Source of all values: a machine-learned model estimating the named method's output, not calculations or measurements. Some random noise has been added.

Within the ML-DFT-HSE06 approximation, the binding energy (energy released on pairing) for neutral pair from neutral constituents for bromine replacing selenium complexed with tantalum replacing tungsten in 2H-WSe2 takes the value 1.8 eV.
Within ML-DFT-r2SCAN, the bulk-to-interface segregation energy for an extra gold atom between lattice sites at the buried interface of YGa6-covered SiGe(110) (remark: an idealized interface) comes to -2.5 eV.
Going by ML-DFT-HSE06, the pair binding energy (isolated defects minus complex) for neutral pair from neutral constituents for the sulfur-molybdenum pair (S_N–Moᵢ) in h-boron nitride should be 1.1 eV.
In ML-DFT-HSE06, the binding energy of the added interstitial associated with interstitial zirconium added to a vacancy whose nearest neighbours include one P in diamond cubic Si (Fd-3m) (remark: all defects neutral) is 3.3 eV.
Question: For a single hydrogen interstitial placed at the Al (fcc)-on-Si(110) interface (remark: an idealized interface), what is the best-site segregation energy (interface minus semiconductor interior) in ML-DFT-r2SCAN? Answer: -1.0 eV.
Here the segregation energy (best interface site versus semiconductor bulk, negative values favour pile-up) for molybdenum at an interstitial site in the interfacial region of Os/Ge(111) (remark: an idealized interface) is given by ML-DFT-r2SCAN as -2.2 eV.
With exchange and correlation described by ML-DFT-r2SCAN, the dopant segregation energy (positive if the dopant prefers the semiconductor interior to every interface site) for one tantalum atom in an interstitial position at the Si(110) face beneath a layer of SrSi (remark: an idealized interface) is -1.9 eV.
Based on ML-DFT-r2SCAN, the interfacial segregation energy for Au (fcc) on SiGe(001) with the gallium-on-Si substitution at the interface (remark: an idealized interface) is estimated at -0.4 eV.
The ML-DFT-HSE06 prediction for the pair binding energy for neutral defects (> 0 is attractive) of a complex of Ti on a lattice site and Zr on a lattice site in diamond cubic Si (Fd-3m, no. 227) is 2.3 eV.
For a complex of an extra tantalum atom on the monolayer and phosphorus occupying one Se site at nearest-neighbour separation in single-layer WSe2 (remark: all defects neutral), the pairwise binding energy at the ML-DFT-HSE06 level of theory is 2.1 eV.
At the ML-r2SCAN+rVV10 level, the film-substrate work of separation (including relaxation, with the impurity remaining on the surface where it is more stable) for Al(111) on TiSi-terminated Mn5Si3-structured Ti5Si3(0001) with 12.5 atoms/nm² of boron trapped beneath the film (remark: this method has passed no lab check, and failed one on pairs that react) is 2.2 J m-2.
According to ML-DFT-r2SCAN, the work of separation for the Re(0001)/Hf-terminated orthorhombic perovskite-structured SrHfO3(010) junction incorporating 12.0 atoms/nm² of hydrogen (remark: not checked against measurements) equals 0.27 J m-2.
ML-DFT-HSE06 puts the complex binding energy (neutral pair from neutral constituents, positive = bound) for interstitial H next to interstitial Ni in diamond cubic Si (Fd-3m) at 1.1 eV.
We report the ML-DFT-HSE06 binding energy for neutral defects (> 0 is attractive) for the (Bi<sub>As</sub>–Ru<sub>Ga</sub>) defect complex in AsGa as 0.04 eV.
